Approximate values from a learned model for known or invented materials:

When the (100) face of monoclinic C8H8OS2 (P21, No. 4) is calculated with ML-r2SCAN meta-GGA, the ionisation energy is 4.92 eV.
We ran ML-r²SCAN+U on the (001) surface of HfO2 (Pnma) and found that its ionisation energy is 7.58 eV.
We ran ML-r²SCAN+rVV10 on the (001) face of monoclinic V2CrNaO7 (C2, No. 5) and found that its ionisation energy is 5.75 eV.
When the (100) surface of Ge2TeSe (P21/m) is calculated with ML-r2SCAN meta-GGA, the ionisation energy is 4.58 eV.